Approximate values from a learned model for real and hypothetical materials

ML-r²SCAN+rVV10 run on HgMgAsF [P4/nmm, No. 129] (remark: without LO-TO splitting) finished: highest phonon wavenumber at q = 0 (without LO–TO splitting) = 345 cm-1
ML-r²SCAN run on Mn2NiIr9 [P4/mmm], (112) surface finished: surface energy per unit area = 2.40 J/m²
ML-r²SCAN+rVV10 run on Ba2GdCu5S6 [C2/m] (remark: without LO-TO splitting) finished: highest phonon wavenumber at q = 0 (without LO–TO splitting) = 358 cm-1
ML-r²SCAN run on HfMgNi4 [Immm, No. 71] finished: Drude plasma frequency = 3.55 eV
ML-PBEsol run on Ti3Nb2Bi3O [P6_3/mcm, No. 193], (10-12) face finished: electron work function = 4.00 eV
ML-RPBE run on Rh6Au3B [P2_1/m, No. 11], (10-3) face finished: energy of adsorption of OH (GGA-RPBE) = 0.26 eV
ML-r²SCAN run on barytocalcite BaCa(CO3)2, (100) face finished: surface energy per unit area = 0.48 J/m²
ML-r²SCAN+rVV10 with HSE06 band edges run on Pbcn W2C(101) on P-3c1 Mg4Ta2O9(0001) (remark: this method failed a lab check) finished: electron Schottky barrier = 1.37 eV